crystal, space group, functional, hole density of states mass [m_e]
Ra2CeF8, "C2, #5", ML-r²SCAN, 13.3
KGdNiO3, "Cmcm, #63", ML-r2SCAN+U, 5.7
BaMn2P2Se6, "P-1, #2", ML-r2SCAN+rVV10, 3.22
C26H26Br2O2Mn2, P-1, ML-r2SCAN+rVV10, 17.0
TlPbPS4, "Pnma, #62", ML-r2SCAN+rVV10, 2.86
C5H16Cl2O9P2Zn, "P-1, #2", ML-r2SCAN+rVV10, 12.1
SrHf4N6, "Cmcm, #63", ML-r²SCAN, 2.13
CdMn4O8, C2/m, ML-r2SCAN+U, 2.67